Surrogate-model predictions

At the ML-predicted r²SCAN+rVV10 level, hexagonal Zn(0001) on a hexagonal YCu5(0001) substrate shows a work of interfacial separation of 2.77 J/m².
According to ML-predicted r²SCAN+rVV10, tetragonal AgAlSe2(101) on a cubic ScPdSb(110) substrate has a work of interfacial separation of 1.35 J/m².
According to ML-predicted r²SCAN+rVV10, Imm2 Cu2SnTe3(010) on P-31m Ta2N(10-10) has a work of interfacial separation of 1.98 J/m².
At the ML-predicted r²SCAN+rVV10 level, cubic NiSi2(111) on an orthorhombic AuSn4(001) substrate shows a work of interfacial separation of 1.43 J/m².
According to ML-predicted r²SCAN+rVV10, Pbcn W2C(101) on P63/mmc Ho(0001) has a work of interfacial separation of 4.14 J/m².
According to ML-predicted r²SCAN+rVV10, La(111) on C-ended Ti3AlC(001) (antiperovskite structure) (remark: this method has passed no lab check, and failed one on pairs that react) has a work of separation (WoS) of 2.3 J/m².
According to ML-predicted r²SCAN+rVV10, P42/mnm Ti2N(111) on Cmcm YGe3(010) has a work of interfacial separation of 3.62 J/m².
According to ML-predicted r²SCAN+rVV10, orthorhombic Cu2SnTe3(010) on a cubic RbCaF3(110) substrate (remark: this method failed a lab check: work of separation) has a work of interfacial separation of 0.52 J/m².